Estimates for ideal, clean interfaces

Task: estimate the ML-estimated r²SCAN+rVV10 result for tetragonal Zr2Ni (211) deposited on rhombohedral KNdTe2 (10-14) (remark: this method failed a lab check: work of separation).
Answer: interface separation energy 1.43 J/m²

Q: What does ML-estimated r²SCAN+rVV10 give for fcc Au (111) deposited on cubic LaSn3 (111)?
A: The interface separation energy is 1.95 J/m².

Task: estimate the ML-estimated r²SCAN+rVV10 result for Pb(111) on MoO2(−101) (tugarinovite structure) (remark: this method has passed no lab check, and failed one on pairs that react).
Answer: work of interfacial separation per unit area 0.57 J/m²

Task: estimate the ML-estimated r²SCAN+rVV10 result for Cmcm ZrGe2(010) on I-42m Cu2ZnGeS4(001) (remark: this method failed a lab check: work of separation).
Answer: interface separation energy 1.63 J/m²

Q: What does ML-estimated r²SCAN+rVV10 give for orthorhombic Cu3Ge (001) deposited on β-Mo2N (001)?
A: The interface separation energy is 2.73 J/m².

Task: estimate the ML-estimated r²SCAN+rVV10 result for rhombohedral RbSmO2 (0001) deposited on orthorhombic Ag2GeS3 (100).
Answer: interface separation energy 0.5 J/m²

Task: estimate the ML-estimated r²SCAN+rVV10 result for body-centered tetragonal In (110) deposited on anti-Ruddlesden-Popper Ca4P2O (001) (remark: this method failed a lab check: work of separation).
Answer: interface separation energy 0.8 J/m²

Q: What does ML-estimated r²SCAN+rVV10 give for P63/mmc PdTe(0001) on Pm-3m RbAu(110) (remark: this method failed a lab check: work of separation)?
A: The interface separation energy is 0.89 J/m².